Estimated by a model fitted to DFT

crystal  method  remark  W_sep [J/m^2]
rhombohedral SbI₃(101̄1)/tetragonal SnO(001) junction  estimated r²SCAN+rVV10  -  0.28
Fm-3m CoSi2(110) on I-42m Cu2ZnGeSe4(001)  estimated r²SCAN+rVV10  this method failed a lab check: work of separation  0.96
hexagonal TaB₂(0001)/cubic Cs₂GeF₆(111) junction  estimated r²SCAN+rVV10  this method failed a lab check: work of separation  0.32
trigonal Sb₂Te(0001)/cubic Cu₃Au(110) junction  estimated r²SCAN+rVV10  -  1.34
cubic ZrB₁₂(100)/tetragonal Ba₂OTe(001) junction  estimated r²SCAN+rVV10  this method failed a lab check: work of separation  1.09
TiO₂(112) (I4₁/amd)/orthorhombic Gd₃NbO₇(010) junction  estimated r²SCAN+rVV10  -  1.72
orthorhombic inverse perovskite Sr₃SiO(010)/wolframite-type InNbO₄(010) junction  estimated r²SCAN+rVV10  -  1.51
cubic BaNbO₃(111)/H-phase Ti₂AlN(0001) junction  estimated r²SCAN+rVV10  -  2.52
orthorhombic PtGe₂(010)/t-ZrO₂(001) junction  estimated r²SCAN+rVV10  this method failed a lab check: work of separation  0.85
cubic LiZn(100)/sodalite-type Ca₄Al₆O₁₃(100) junction  estimated r²SCAN+rVV10  this method failed a lab check: work of separation  1.19
orthorhombic Hf₃AlN(021)/tetragonal Na₂HgO₂(001) junction  estimated r²SCAN+rVV10  this method failed a lab check: work of separation  2.45
R-3m Ba3Nb2O8(0001) on R-3m Bi2Se3(0001)  estimated r²SCAN+rVV10  -  0.26
Fm-3m HfB12(110) on Fm-3m GeTe(110)  estimated r²SCAN+rVV10  this method failed a lab check: work of separation  1.82
Fd-3m C(110) on I-42d CuGaTe2(110)  estimated r²SCAN+rVV10  -  2.05
hexagonal MgB₂(0001)/cubic IrP₃(110) junction  estimated r²SCAN+rVV10  this method failed a lab check: work of separation  2.71
P63/mmc PtSb(10-10) on F-43m GaAs(110)  estimated r²SCAN+rVV10  this method failed a lab check: work of separation  1.13
tetragonal Nb₅Te₄(110)/polar orthorhombic ZrO₂(100) junction  estimated r²SCAN+rVV10  this method failed a lab check: work of separation  1.07
B32 LiGa(110)/body-centered cubic Li(100) junction  estimated r²SCAN+rVV10  -  1.21
orthorhombic Rb₂PtS₂(011)/orthorhombic MoO₃(100) junction  estimated r²SCAN+rVV10  -  0.65
fcc Cu(100)/B1 ThSe(100) junction  estimated r²SCAN+rVV10  -  1.72
cubic ZrMo₂(111)/cubic YB₁₂(111) junction  estimated r²SCAN+rVV10  -  7.62
cubic RbI(100)/cubic AgCl(100) junction  estimated r²SCAN+rVV10  -  0.37
Pm-3m LaZn(100) on Pm-3n W(100)  estimated r²SCAN+rVV10  -  4.07
Cmcm VB(010) on P6/mmm CoSn(20-21)  estimated r²SCAN+rVV10  -  3.64
P6/mmm La10Si8O3(10-10) on P63mc BeO(11-20)  estimated r²SCAN+rVV10  this method failed a lab check: work of separation  0.76
tetragonal Pt₂Si(100)/cubic BaZrO₃(100) junction  estimated r²SCAN+rVV10  this method failed a lab check: work of separation  1.2
cubic YPd₃(111)/P-Ti₃AlC(100) junction  estimated r²SCAN+rVV10  -  3.08
I4/mmm HfH2(112) on Fm-3m NbC(100)  estimated r²SCAN+rVV10  -  2.87
P63/mmc Mg(10-10) on P63/mmc ZrNi3(0001)  estimated r²SCAN+rVV10  -  2.72
D03 LaMg₃(110)/face-centered cubic Rh(100) junction  estimated r²SCAN+rVV10  -  4.06
Fm-3m DyH2(110) on P6/mmm BaAg5(11-21)  estimated r²SCAN+rVV10  -  1.46
γ-Ni(111)/tetragonal Mo₅Ge₃(110) junction  estimated r²SCAN+rVV10  -  3.91